At the ML-r2SCAN, against HSE06's band edges level, iron incorporated on the bismuth sublattice in α-BiNbO₄ shows a trap depth of the deepest defect level, relative to the nearest band edge of 1.69 eV.